Crystal & Space group & Theory & Remark & Result \\
\hline
BaCaLa2Ho2S8 & Cmcm & ML-r²SCAN+rVV10 & - & electron band mass 0.58 m_0 \\
tetragonal Zn₄Ga₃Ge₈Au₉(001) & P4̄m2, No. 115 & an ML model of the study of adsorption in HSE06 (starting from r²SCAN's structures) & - & E_ads(N) from HSE06 1.65 eV \\
monoclinic yttrium tantalum oxide Y₂TaO₅ & Cc, No. 9 & ML-r²SCAN & - & predicted band gap 0.98 eV \\
Mg₂Au contact to GaN(0001) & - & ML-r²SCAN with HSE06 band edges & this method failed a lab check & electron Schottky barrier 1.13 eV \\
P-3m1 MgAl2C2(10-11) on P42/mnm SnO2(100) & - & ML-r²SCAN+rVV10 & this method failed a lab check & interfacial work of separation 1.68 J/m² \\
orthorhombic Ti₂Mn₄Ga₃Cu₂AgS₁₂ & Pmm2, No. 25 & ML-r²SCAN & - & isotopically pure average lattice thermal conductivity at room temperature (r2SCAN, BTE) 1.59 W/(m·K) \\
Li3Mg18TaNb2B10 & Pnma & ML-r²SCAN & - & formation energy from the elements -0.08 eV atom⁻¹ \\
crystalline VAlC₂ deposited on a-ZrO₂ & - & ML-r²SCAN & a learned potential made the glass & work of adhesion Wad for rigid separation 3.07 J/m² \\
triclinic hafnium manganese silicide Hf₂Mn₁₂Si₇ & P1̄, No. 2 & ML-r²SCAN & - & formation energy from the elements -0.38 eV atom⁻¹ \\
hexagonal Mg₃Zn₂Co₂NiO₁₀ & P6̄2c, No. 190 & ML-r²SCAN & - & rigidity modulus 78 GPa \\
junction between In₀.₁₈₇₅Al₀.₈₁₂₅As₀.₃₁₂₅Sb₀.₆₈₇₅ and Al₀.₅Ga₀.₅As₀.₄₃₇₅Sb₀.₅₆₂₅, strained to InAs (001) & - & ML-HSE06 with spin–orbit coupling & this method failed a lab check & conduction-band offset (second layer minus the first layer) -0.28 eV \\
Ca(001) on SiC(10−10) (4H structure) & - & ML-r²SCAN+rVV10 & this method failed a lab check & interfacial work of separation 2.40 J/m² \\